Predictions of a model fitted to DFT for known or invented materials (not calculations):

Task: estimate the ML-r2SCAN result for SrGa₃Si₆Bi₂Au₁₅ (Cm, no. 8).
Answer: plasma frequency 3.5 eV

Task: estimate the ML-r2SCAN result for Ca₅Mg₅In₈ (I4₁/amd, no. 141).
Answer: plasma frequency 2.8 eV

Q: What does ML-r2SCAN give for Pd₅Au₆Bi (Immm, no. 71)?
A: The plasma frequency is 4.5 eV.

Task: estimate the ML-r2SCAN result for Sc₂FeRh₄AlB₂ (Pmc2₁, no. 26).
Answer: plasma frequency 2.0 eV

Task: estimate the ML-r2SCAN result for BaGaSn (P6̄m2, no. 187).
Answer: plasma frequency 3.5 eV

Task: estimate the ML-r2SCAN result for ordered Hf₀.₇₅Ti₀.₂₅N (Pm3̄m, no. 221).
Answer: plasma frequency 7.7 eV

Q: What does ML-r2SCAN give for NaThS₂ (R3̄m, no. 166)?
A: The plasma frequency is 2.9 eV.

Task: estimate the ML-r2SCAN result for Sr2Sn9As4P3Rh17 (Pm).
Answer: plasma frequency 2.7 eV

Q: What does ML-r2SCAN give for La₆Y₅Ta₉Ag₁₀Pt (P4̄m2, no. 115)?
A: The plasma frequency is 2.5 eV.

Q: What does ML-r2SCAN+rVV10 give for TaPd₂Se₂S (P2₁/m, no. 11)?
A: The plasma frequency is 2.0 eV.

Task: estimate the ML-r2SCAN result for Mg₂Pt₉Sn (P4/mmm, no. 123).
Answer: plasma frequency 4.4 eV

Q: What does ML-r2SCAN give for Ca₃Pr₃Mg₂Ga₆ (Cmcm, no. 63)?
A: The plasma frequency is 2.0 eV.

Task: estimate the ML-r2SCAN result for MgB₂ (magnesium diboride) (I4₁/amd, no. 141).
Answer: plasma energy ħω_p (r2SCAN) 6.7 eV

Q: What does ML-r2SCAN give for BaIn₂ (I4₁/amd, no. 141)?
A: The plasma frequency is 2.6 eV.

Task: estimate the ML-r2SCAN result for SrTi₂Rh₂ (I4/mcm, no. 140).
Answer: plasma frequency 2.9 eV

Task: estimate the ML-r2SCAN result for V₂NiAl (I4/mmm, no. 139).
Answer: plasma frequency 3.4 eV

Task: estimate the ML-r2SCAN result for Al₂Co₄IrRu₂Pt₁₈ (P1, no. 1).
Answer: plasma frequency 3.0 eV

Q: What does ML-r2SCAN give for Ba₂CuIn₇ (P4̄m2, no. 115)?
A: The plasma frequency is 4.0 eV.

Task: estimate the ML-r2SCAN result for Sn₂P₃Ir₆Pd₄Rh₄ (Cm, no. 8).
Answer: plasma frequency 3.2 eV

Task: estimate the ML-r2SCAN, from the Fermi surface result for Pd₂Sn (P6̄2m, no. 189).
Answer: average plasma frequency 5.0 eV

Q: What does ML-r2SCAN give for ordered Ta₂.₅Nb₀.₅W₂ (P4/mmm, no. 123)?
A: The plasma frequency is 7.1 eV.

Task: estimate the ML-r2SCAN result for ordered Zr₂Al₁.₅In₁.₅Fe (P4/mmm, no. 123).
Answer: plasma frequency 2.5 eV

Task: estimate the ML-r2SCAN result for Ba₄Cu₂Rh (Cmmm, no. 65).
Answer: plasma frequency 2.5 eV

Task: estimate the ML-r2SCAN result for RuAg₃Au₂ (P6/mmm, no. 191).
Answer: plasma frequency 4.8 eV